About these data: all values are estimated by a machine-learned model of the named method and are neither calculated nor measured. Some random noise has been added.

In surrogate HSE06 hybrid DFT, the binding energy (positive if they attract) (between neutral defects) associated with an Y substitutional on Be complexed with a Na substitutional on Be (Y_Be–Na_Be) in bromellite (BeO) is 6.0 eV.
Estimated interface segregation energy (lowest-energy interface site minus semiconductor bulk site) for aluminum substituting for Si at the plane of contact between scandium (hcp) and SiGe(110) (remark: an idealized interface) (surrogate r2SCAN meta-GGA): -0.8 eV.
The surrogate HSE06 hybrid DFT functional places the total binding energy (neutral cluster relative to all its separate neutral parts, positive if bound) for the Ga2SeV cluster in diamond cubic Si (Fd-3m) at 5.3 eV.
At the surrogate HSE06 hybrid DFT level, the E_b for neutral pair from neutral constituents (isolated defects minus complex) for a Sn substitutional on Zn paired with interstitial Nb in ZnO (zinc monoxide) is 0.0 eV.
Q: What is the surrogate HSE06 hybrid DFT binding energy of the added interstitial for the nickel interstitial trapped by a cluster of one In substituted next to a vacancy in silicon-I (remark: all defects neutral)? A: about 2.5 eV.
The association energy for neutral defects (positive means attraction) that surrogate HSE06 hybrid DFT assigns to Mn incorporated on the Mo sublattice neighboring Nb incorporated on the Mo sublattice in molybdenite (moly disulfide) (P6₃/mmc, no. 194) is 0.1 eV.
Checked the surrogate r2SCAN meta-GGA segregation energy for the BaGe6 (relaxed from COD 4341768)/silicon(001) heterointerface hosting selenium at a site normally held by Si (remark: an idealized interface) and got -2.83 eV.
For interstitial fluorine at the interface of HfMo2 on SiGe(001) (remark: an idealized interface), we find the surrogate r2SCAN meta-GGA interfacial segregation energy (energy at the preferred interface site, taking the semiconductor interior as zero) to be -1.3 eV.
The surrogate HSE06 hybrid DFT E_bind (positive = bound) for neutral pair from neutral constituents for a defect pair of tellurium substituting for selenium and an interstitial sodium atom in 2H-tungsten diselenide is 0.40 eV.
